Source of all values: a machine-learned model estimating the named method's output, not calculations or measurements. Some random noise has been added.

Going by ML-estimated HSE06, the neutral-state binding energy for the nearest-neighbour configuration of the Cu interstitial and the Zn_W substitutional defect in WSe2 (P63/mmc) should be 2.0 eV.
When vanadium on the Hf sublattice adjacent to Re substituting for Si in HfSiO4 is treated with ML-estimated HSE06, the binding energy (neutral pair relative to its separate neutral parts, positive if bound) is about 5.83 eV.
The neutral complex binding energy obtained with ML-estimated HSE06 for the nearest-neighbour configuration of substitutional In on the B site and the V_B defect in zinc-blende BAs is 1.5 eV.
When Co at an interstitial site where BaGe6 meets Si(001) (remark: an idealized interface) is treated with ML-estimated r2SCAN, the segregation energy (final minus initial energy as the dopant leaves the semiconductor interior for the best interface site) is about -1.08 eV.
This section concerns the Fe(110)/Co-ended FeSi-type CoSi(111) stack with B at a coverage of 2/3 ML between the layers (remark: not checked against measurements), whose relaxed separation work (lower of the values for leaving the impurity on the film or on the substrate) in ML-estimated r2SCAN is 4.33 J/m².
Here the film-substrate work of separation (including relaxation, with the impurity remaining on the surface where it is more stable) for the La(001)/Hf-ended SrHfO3(101) (orthorhombic perovskite structure) boundary decorated with 4.5 atoms/nm² of C (remark: not checked against measurements) is given by ML-estimated r2SCAN as 0.9 J/m2.
Going by ML-estimated HSE06, the neutral-pair binding energy for the H-on-O substitution paired with a single Nb atom replacing Ce at nearest-neighbour distance in CeO2 should be 2.27 eV.
Applied to the Nb(110)/wurtzite-type GaN(10-10) interface after the addition of B at a coverage of 0.17 ML (remark: this method failed its lab check), ML-estimated r2SCAN+rVV10 gives the relaxed separation energy per unit area as 3.2 J/m2.
For the pair binding energy (energy of the isolated neutral defects minus that of the neutral pair) for SiGe, ordered as zinc blende (the real alloy is random) with a single Re atom replacing Si sitting right next to W substituting for Si, the ML-estimated HSE06 value is 1.1 eV.
